Estimates for ideal, clean interfaces

| crystal | method | remark | work of separation [J/m²] |
|---|---|---|---|
| Pm-3m LiTl(111) on P3221 SiO2(10-10) | ML-predicted r2SCAN+rVV10 | this method failed a lab check: work of separation | 2.5 |
| tetragonal NbTe<sub>4</sub>(111) with a monoclinic MoO<sub>2</sub>(010) overlayer | ML-predicted r2SCAN+rVV10 | - | 0.6 |
| Li<sub>2</sub>O(110) covered by Pt(111) | ML-predicted r2SCAN+rVV10 | this method failed a lab check: a work of adhesion's change between two substrates | 1.4 |
| R-3m B6P(0001) on Fddd Ag2SeO4(001) | ML-predicted r2SCAN+rVV10 | - | 4.1 |
| orthorhombic PdGe(011) with a tetragonal MoSi<sub>2</sub>(101) overlayer | ML-predicted r2SCAN+rVV10 | - | 2.3 |
| chalcopyrite MgGeAs<sub>2</sub>(001) with a tetragonal TiAl<sub>3</sub>(001) overlayer | ML-predicted r2SCAN+rVV10 | this method failed a lab check: work of separation | 2.3 |
| Pm-3m TbMg(110) on I4/mmm VNi3(101) | ML-predicted r2SCAN+rVV10 | - | 3.6 |
| P63/mmc La(0001) on P-3m1 Hf2N2S(0001) | ML-predicted r2SCAN+rVV10 | this method failed a lab check: work of separation | 2.7 |
| P63/mmc Zr3Al3C5(0001) on P213 RhSi(111) | ML-predicted r2SCAN+rVV10 | - | 3.5 |
| monoclinic TaTe<sub>2</sub>(20-1) with a cubic Ir(100) overlayer | ML-predicted r2SCAN+rVV10 | - | 1.8 |
| cubic KBr(100) with a hexagonal Co(0001) overlayer | ML-predicted r2SCAN+rVV10 | this method failed a lab check: work of separation | 0.4 |
| orthorhombic InI(001) with a face-centered cubic Pt(110) overlayer | ML-predicted r2SCAN+rVV10 | this method failed a lab check: work of separation | 1.8 |
| cubic GaAs(100) with a tetragonal LiOH(001) overlayer | ML-predicted r2SCAN+rVV10 | - | 0.3 |
| Pnma Cr3C2(100) on F-43m ZnS(110) | ML-predicted r2SCAN+rVV10 | this method failed a lab check: work of separation | 2.3 |
| trigonal SrZn<sub>2</sub>P<sub>2</sub>(0001) with a cubic Ca(111) overlayer | ML-predicted r2SCAN+rVV10 | this method failed a lab check: work of separation | 1.7 |
| body-centered cubic W(110) with a cubic Ir<sub>3</sub>Ge<sub>7</sub>(110) overlayer | ML-predicted r2SCAN+rVV10 | - | 3.9 |
| hexagonal LaSeF(10-12) with a hexagonal Nb<sub>2</sub>GaC(0001) overlayer | ML-predicted r2SCAN+rVV10 | this method failed a lab check: work of separation | 2 |
| R-3m BaGeF6(11-20) on Pnnm CaBr2(100) | ML-predicted r2SCAN+rVV10 | - | 0.4 |
| hexagonal Ti<sub>2</sub>AlC(0001) with a face-centered cubic Pt(111) overlayer | ML-predicted r2SCAN+rVV10 | - | 6.1 |
| face-centered cubic Pt(100) with a MgCu2-type ScNi<sub>2</sub>(100) overlayer | ML-predicted r2SCAN+rVV10 | - | 5.6 |
| tetragonal CuInS<sub>2</sub>(110) with a cubic TiRu(100) overlayer | ML-predicted r2SCAN+rVV10 | this method failed a lab check: work of separation | 2.6 |
| cubic Ir(110) with an orthorhombic Nb<sub>3</sub>B<sub>4</sub>(101) overlayer | ML-predicted r2SCAN+rVV10 | - | 5.5 |
| cubic RuAl(111) with a tetragonal Hf<sub>3</sub>Si<sub>2</sub>(100) overlayer | ML-predicted r2SCAN+rVV10 | - | 5.3 |
| cubic HfRu(100) with a full-Heusler Co<sub>2</sub>FeGa(100) overlayer | ML-predicted r2SCAN+rVV10 | - | 4.8 |
| hexagonal YB<sub>2</sub>(11-20) with a CsCl-type YAg(110) overlayer | ML-predicted r2SCAN+rVV10 | - | 2.4 |
| cubic YP(100) with a fluorite-type PtIn<sub>2</sub>(111) overlayer | ML-predicted r2SCAN+rVV10 | - | 1.2 |
| R-3 ZnPtF6(01-12) on Pcca BiGaO3(100) | ML-predicted r2SCAN+rVV10 | - | 0.7 |
| body-centered cubic Ta(111) with a hexagonal Ti(0001) overlayer | ML-predicted r2SCAN+rVV10 | - | 4.8 |
| B2 TmTl(111) with a hexagonal Ru(0001) overlayer | ML-predicted r2SCAN+rVV10 | - | 3.1 |
| Si<sub>2</sub>N<sub>2</sub>O(010) covered by Zr(0001) | ML-predicted r2SCAN+rVV10 | this method failed its lab check | 3.1 |
| I4/mcm Nb5Si3(110) on Cmcm HfSi2(001) | ML-predicted r2SCAN+rVV10 | - | 3.5 |
| rhombohedral B<sub>13</sub>C<sub>2</sub>(01-12) with a hexagonal BaAg<sub>5</sub>(0001) overlayer | ML-predicted r2SCAN+rVV10 | - | 2.5 |